crystal	space group	case	theory	remark	result
amorphous 71.8SiO2-28.2Ta2O5 (mol%)	-	-	ML-DFT-r2SCAN	a learned potential made the glass	ΔEf -2.9 eV atom⁻¹
Ra3S7Ti2	C2	-	ML-DFT-HSE06	-	predicted electronic band gap 1.5 eV
Zn4HfTi3N8	P3m1	-	ML-r²SCANh	without LO-TO splitting	highest Γ-point phonon frequency 750 cm⁻¹
Mg3HgO4	Cmmm	Al on Mg's site	ML-r²SCAN with HSE06 band edges	further charges may be stable	transition level ε(+1/0) measured from the VBM 2.1 eV
GeMoNbO5	P-1	-	ML-r²SCAN+U and HSE06	-	high-frequency relative permittivity 5.9
CrSe8Ta8	Pnma	Se diffusing interstitially, path: the easiest	ML-r²SCAN on a learned potential's paths	-	activation energy for migration 0.8 eV
Cd2TaY	Fm-3m	(100) facet	ML-DFT-r2SCAN	-	electron work function 3.6 eV
Sr2MgWO6	Fm-3m	-	ML-DFT-r2SCAN	-	high-frequency relative permittivity 4.0
AsPtY2	Cmcm	(010) facet	ML-DFT-r2SCAN	-	electron work function 3.9 eV
K3ReSnClF9	C2/c	-	ML-DFT-r2SCAN	without LO-TO splitting	highest Γ-point phonon frequency 598 cm⁻¹
In0.9375Ga0.0625As0.6875P0.3125/Ga0.9375In0.0625Sb heterojunction, strained to GaAs0.5Sb0.5 (001)	-	-	ML-HSE06 + spin-orbit coupling	this method failed a lab check	valence band step from In0.0625Ga0.9375Sb to In0.9375Ga0.0625As0.6875P0.3125 -0.9 eV
Li9SbRh2Se6	P21/m	interstitial C	an ML model of the study of a defect (r²SCAN+rVV10, against HSE06's band edges)	further charges may be stable	formation energy of the defect with the Fermi level at mid-gap, under growth conditions that favour it 3.8 eV
Ba4AgCuO6	Cmcm	-	ML-DFT-r2SCAN	without LO-TO splitting	highest Γ-point phonon frequency 571 cm⁻¹
ordered Sb2Te1.5Se1.5	Cm	-	ML-r²SCAN+rVV10	-	E_form -0.2 eV atom⁻¹
amorphous Zn17In13Te70	-	-	ML-r²SCAN+rVV10	a learned potential made the glass	Young's modulus E 25 GPa
TiTc(100) (Pm-3m) on CdTe(100) (F-43m)	-	-	ML-r²SCAN+rVV10 with HSE06 band edges	this method failed a lab check	Ec − EF at the interface 0.3 eV
C10H13N3O7	P21	-	ML-r²SCAN+rVV10	-	mh 13 m_0
O5V4	P41	(102) facet, from the bulk band edges	ML-r²SCAN+U	-	valence band maximum below the vacuum level 3.5 eV
a-Se17Si5S78	-	-	an ML model of a learned potential	-	mass density 2.3 g/cc
Nb0.9Nd0.1O2.4/GaN heterojunction	-	-	ML-r²SCAN with hybrid band edges	a learned potential made the glass; this method failed a lab check; 4f levels left out	conduction band step from GaN to Nb0.9Nd0.1O2.4 0.9 eV
amorphous Zn42Zr28Ga23In7 oxide	-	-	ML-r²SCAN+rVV10	a learned potential made the glass	Young's modulus E 108 GPa
Bi5In2Ni3	P4/mmm	-	ML-DFT-r2SCAN	-	shear modulus G 16 GPa
Fe9PrSc2	R-3m	(01-12) facet	ML-DFT-r2SCAN	-	electron work function 3.6 eV
Bi3O12ScTi3	Pc	-	ML-DFT-r2SCAN	-	bulk modulus B0 103 GPa